Output of a DFT surrogate for known or invented materials (not simulated directly).

When Ge0.875Sn0.125/In0.25Al0.4375Ga0.3125As on AlP0.75Sb0.25(001) is calculated with ML-HSE06+SOC (remark: this method failed a lab check), the electron barrier from the first layer into the second is 0.26 eV. When the junction between InAs0.8125Sb0.1875 and In0.6875Al0.3125As on a (001) In0.625Al0.375As substrate is calculated with ML-HSE06+SOC (remark: this method failed a lab check), the electron barrier from the first layer into the second is 0.39 eV. We ran ML-HSE06+SOC on Zn0.625Cd0.375Se/AlAs on CdS0.6875Se0.3125(110) (remark: this method failed a lab check) and found that its electron barrier from the first layer into the second is 0.62 eV. When the junction between AlAs0.5625Sb0.4375 and In0.75Al0.25P on a (001) AlAs0.625Sb0.375 substrate is calculated with ML-HSE06+SOC (remark: this method failed a lab check), the electron barrier from the first layer into the second is -0.22 eV.